Rough figures, taken from calculations and perturbed at random.

Estimated ΔΦBn for Sb substituting for Si in plane 3 (site 1, 4 Si neighbors) at the a-Mo0.33Si0.67/Si interface, sample 2 (approximate r²SCAN (Ansatz, on VASP's structure, spin orbit: False)): about -0.42 eV.
The predicted conduction-band offset (β-Al0.75Ga1.25O3 minus β-AlIn0.25Ga0.75O3) for the interface of β-AlGa0.75In0.25O3 with β-Ga1.25Al0.75O3, pseudomorphic on β-Ga2O3(010), using approximate dielectric-dependent hybrid + SOC, is 0.12 eV.
For Mg on Ti's site next to Nb on Ti's site in anatase TiO2 (I41/amd), the binding energy of the complex (neutral defects, energy released on pairing) at the approximate HSE06 level of theory is about 3.24 eV.
The approximate HSE06 number for the binding energy of the complex (neutral defects, energy released on pairing) of F on O's site next to interstitial F in InGaZnO4 (P2/m, an ordered alloy) (remark: F_i can rearrange into a lower defect) is 2.5 eV.
Question: For Zn migration by the vacancy mechanism in Nb (Im-3m, bcc, on Nb's site, paired with a vacancy of Nb), what is the solute–vacancy pair binding energy (negative = repulsive) in approximate r2SCAN? Answer: about 0.34 eV.
The entry for the interface of Hg0.375Cd0.625S0.5625Te0.4375 with Hg0.4375Mg0.5625S0.1875Se0.8125, pseudomorphic on Hg0.6875Mg0.3125Se(001) records the approximate HSE06 + SOC valence-band offset (Hg0.375Cd0.625S0.5625Te0.4375 minus Hg0.4375Mg0.5625S0.1875Se0.8125) as about 0.43 eV.
Approximate r²SCAN+rVV10 with HSE06 band edges predicts the valence-band offset (WSe2 minus AgCoO2) for the WSe2(0001)/AgCoO2(0001) heterointerface to be 0.13 eV.
Within approximate r2SCAN, the 2D migration barrier in the (1 1 0) plane for F_i migration in tetragonal SrTiO3 (charge state -1) comes to about 1.21 eV.
Note that the approximate r²SCAN with HSE06 band edges n-type Schottky barrier height for a ScB2/CdZnTe2(001) Schottky contact (remark: this method failed its lab check) is 0.94 eV.
The value we adopt for the approximate r2SCAN binding energy of the complex (O_N (q = +1) + S_N (q = +1) -> (O_N–S_N) (q = +2), energy released on pairing) of substitutional O on the N site next to substitutional S on the N site (ON–SN) in wurtzite AlN (P6_3mc) is -0.5 eV.
The approximate r²SCAN+rVV10 unrelaxed separation energy per unit area for the TiN(110)–monolayer WSSe (S side down) interface is about 1.26 J/m^2.
For the conduction-band offset (β-Al0.25In0.25Ga1.5O3 minus β-Al1.25Ga0.75O3) of the interface of β-Ga0.75Al1.25O3 with β-Al0.25In0.25Ga1.5O3, pseudomorphic on β-Ga2O3(010), approximate dielectric-dependent hybrid + SOC yields -1.44 eV.
For a CaFI/WSe2 van der Waals heterostructure, the approximate r²SCAN+rVV10 with HSE06 band edges conduction-band offset (CaFI minus WSe2) is about 1.7 eV.
In the approximate r²SCAN with HSE06 band edges description of Au2Bi on AlGaN2(000-1) (remark: this method failed its lab check), the p-type Schottky barrier height is about 1.3 eV.
